amorphous Y67Si33 oxide was studied in ML-r2SCAN (remark: a learned potential made the glass), where its predicted bandgap with tail states equals 4.45 eV. a-B$_2$O$_3$ in contact with SiGe$_3$ was studied in ML-r2SCAN with hybrid band edges (remark: a learned potential made the glass; this method failed a lab check), where its CBO (B$_2$O$_3$ relative to SiGe$_3$) equals 4.47 eV. the (0 1 0) La$_4$Zn$_5$P surface (space group Pmmn) was studied in ML-r2SCAN+rVV10, where its workfunction equals 3.06 eV. Within ML-r2SCAN, a neutral manganese-site vacancy in Mg$_2$MnFe$_3$ (space group R$\bar{3}$m) (Mn-rich limit) is found to have a formation energy E$_f$ of 1.51 eV. NaTa3Ag3Ru2O9 (space group P31m) was studied in ML-r2SCAN (remark: without LO-TO splitting), where its ω$_{max}$(Γ) equals 770 cm^-1. Within ML-HSE06 + SOC, GaAs/In0.1875Al0.8125As on ZnSe0.8125Te0.1875(001) (remark: this method failed a lab check) is found to have a band offset CBM(In$_{0.1875}$Al$_{0.8125}$As) − CBM(GaAs) of 0.34 eV. the interface between CuZn(110) and rock salt-structured niobium carbide (110) was studied in ML-r2SCAN+rVV10 (remark: this method failed a lab check), where its work of separation (WoS) equals 3.26 J/m2. Bismuth substituting for sulfur in WMoS$_4$ (space group P$\bar{3}$m1) was studied in ML-r2SCAN+rVV10 with HSE06 band edges (remark: further charges may be stable), where its acceptor ionization energy (0/-1) equals 0.19 eV. Within ML-r2SCAN+rVV10, the dicalcium nitride/phosphorene monolayer contact is found to have a work per unit area to rigidly separate the interface of 1.83 J/m2. Oxygen substituting for antimony in CdInSbTe (space group R3m) was studied in ML-HSE06 (remark: further charges may be stable), where its trap level E$_t$ − E$_v$ (+1/0) equals 0.77 eV. Within ML-r2SCAN, the (1 0 1) Nb$_3$Mo$_2$Ru surface (space group P4/mmm) is found to have a workfunction of 3.76 eV. non-crystalline zirconium tantalum titanium germanium oxide (Zr$_{0.37}$Ta$_{0.33}$Ti$_{0.25}$Ge$_{0.05}$O$_{2.165}$) was studied in ML-r2SCAN (remark: a learned potential made the glass), where its static k value equals 21.5.